C8H7BaNO5 (P-1, #2), (1-11) surface, from the bulk band edges by ML-r²SCAN => ionization energy 6.06 eV